Formula, Functional, Remark, Mass density [g/cm3]
melt-quenched amorphous 62.3B2O3·13.2La2O3·24.6ZrO2, ML-r2SCAN+rVV10, a learned potential made the glass, 3.55
a-Ni57Cu18Ca17Ti8, ML-r2SCAN, a learned potential made the glass, 6.39
amorphous Ga82Al18 oxide, ML-r2SCAN+rVV10, a learned potential made the glass, 4.90
amorphous Si65P18Mo17 oxide, ML-r2SCAN+rVV10, a learned potential made the glass, 2.75